Rough figures, taken from calculations and perturbed at random.

Approximate r2SCAN with hybrid band edges | a-Zr0.8Ga0.2O1.9 on a MoS2 monolayer substrate (remark: a learned potential made the glass; this method failed its lab check) | electron injection barrier | 1.4 eV
The approximate r2SCAN+rVV10 with HSE06 band edges Schottky barrier Φn for an YSi(001) [Cmcm]/KAgO(110) [I4/mmm] stack (remark: this method failed a lab check: a barrier's change between two metals on one substrate) is 0.03 eV.
At the approximate r2SCAN+rVV10 with HSE06 band edges level, the Schottky barrier Φn for the Co(10-10)/WSi2N4 monolayer contact (remark: this method failed a lab check: a barrier's change between two contacts, against spectra) is about 0.9 eV.
Entry for a-Sc0.6Ga0.4O1.5 on a WSe2 monolayer substrate (remark: a learned potential made the glass; this method failed its lab check): approximate r2SCAN with hybrid band edges electron injection barrier = 0.81 eV.
Q: What is the approximate r2SCAN with hybrid band edges electron injection barrier for a-Hf0.9B0.1O1.95 on a Si substrate (remark: a learned potential made the glass; this method failed its lab check)? A: about 0.82 eV.
For a system consisting of the HfGa3/4H-SiC(000-1) interface (remark: this method failed its lab check), the approximate r2SCAN with HSE06 band edges Schottky barrier Φn is about 2.04 eV.
Approximate r2SCAN with HSE06 band edges Schottky barrier Φn for the ScRh/InAlAs2(110) interface (remark: this method failed its lab check): about 0.7 eV.
The table lists the approximate r2SCAN with hybrid band edges electron injection barrier for a-Ta0.7Zr0.3O2.35 on a Ge substrate (remark: a learned potential made the glass; this method failed its lab check) as about 1.44 eV.
Approximate r2SCAN with HSE06 band edges Schottky barrier Φn for LaSn3 on SiGe(001) (remark: this method failed its lab check): 0.31 eV.
Question: For a MoC(11-20) [P-6m2]/AlGaN2(100) [Pmc21] [wurtzite (11-20)] stack (remark: this method failed a lab check: a barrier's change between two metals on one substrate), what is the Schottky barrier Φn in approximate r2SCAN+rVV10 with HSE06 band edges? Answer: 0.84 eV.
Going by approximate r2SCAN+rVV10 with HSE06 band edges, the Schottky barrier Φn for a LiPd(10-11) [P-6m2]/Sr3SiO5(110) [P4/ncc] stack (remark: this method failed a lab check: a barrier's change between two metals on one substrate) should be about 2.6 eV.
Within approximate r2SCAN+rVV10 with HSE06 band edges, the Schottky barrier Φn for the Pt(111)–fluorite-type CeO2(110) interface comes to about 1.07 eV.
